The point defect v_S in AuBiS2 (space group C2/c) was studied in ML-r2SCAN+rVV10 with HSE06 band edges (remark: further charges may be stable), where its acceptor ionization energy (-1/0) equals 1.44 eV.
Within ML-r2SCAN+rVV10 with HSE06 band edges, the strontium zinc oxide (001) (Pnma)/Ba2ZrO4 (001) (I4/mmm) heterointerface is found to have a valence band offset of SrZnO2 with respect to Ba2ZrO4 of 0.05 eV.
Within ML-r²SCAN, melt-quenched amorphous Ge29S35Se36 (remark: a learned potential made the glass) is found to have an ε(0) of 6.54.
Within an ML model of a dielectric-dependent hybrid + SOC, the lanthanum aluminate/YAlxSc1−xO3 (x = 0.75) heterojunction, pseudomorphic on LSAT(001) (remark: this method failed a lab check) is found to have a valence band offset of LaAlO3 with respect to YAl0.75Sc0.25O3 of 0.21 eV.
Within ML-r²SCAN, Co2Ge2PtRh9 (space group P4/nmm) is found to have a formation energy from the elements of -0.14 eV per atom.
Pd3Sn in contact with O-terminated diamond (001) was studied in ML-r²SCAN, where its interfacial energy γ equals -0.55 J/m².
the AlxGa1−xAs (x = 0.5625)/germanium heterojunction, pseudomorphic on In0.3125Ga0.6875As(001) was studied in ML-HSE06 + SOC (remark: this method failed a lab check), where its valence band offset of Al0.5625Ga0.4375As with respect to Ge equals -0.89 eV.
Within ML-r2SCAN+rVV10, the ordered Ba0.25Sr0.25Ca0.5S(10-1) surface (space group P2/m) (from the bulk band edges) is found to have an E_vac − E_VBM of 4.70 eV.